Source of all values: a machine-learned model estimating the named method's output, not calculations or measurements. Some random noise has been added.

For reference, the estimated HSE06 pairing energy (isolated neutral defects minus neutral pair, positive if bound) for the Br-on-O substitution as a nearest neighbour of one N atom in place of a host O atom in ZnO (P63mc) is 2.1 eV.
In the case of an adsorbed Ru atom with an added Pt atom on top of the layer as its nearest neighbour in monolayer MoTe2 (remark: all defects neutral), the defect-defect binding energy from estimated HSE06 is 1.6 eV.
The estimated HSE06 functional places the defect-pair binding energy (all species neutral, positive for attraction) for Ge at a site normally held by N and one C atom in place of a host Si atom side by side in Si2N2O at about 3.00 eV.
Turning to Sn occupying one Mo site and Ba on the Mo sublattice in adjacent positions in the monolayer MoSe2 lattice, the estimated HSE06 defect binding energy (pair and separate parts all uncharged, positive means bound) amounts to 1.54 eV.
